Estimated by a model fitted to DFT

We ran estimated HSE06 on the Sb interstitial carrying total charge +3 in GaP (space group F-43m) (zinc-blende) and found that its diffusion barrier is 1.63 eV. We ran surrogate HSE06 on a complex of Na replacing a Hf atom and P at a Hf site in monoclinic HfO2 (space group P21/c) (remark: shallow levels aren't counted) and found that its (-2/-4) level measured from the valence band maximum is 4.73 eV. We ran ML-estimated r2SCAN on the -4 state of vacancy-mediated Ca_Y (V_Y partner) in YOF (space group R-3m) (rhombohedral) and found that its migration barrier is 2.88 eV. When the 1NN complex of the Si vacancy with Ge on the Si sublattice in diamond cubic Si (space group Fd-3m) is calculated with surrogate HSE06 (remark: shallow levels aren't counted), the transition level above valence band (-1/-2) is 1.04 eV.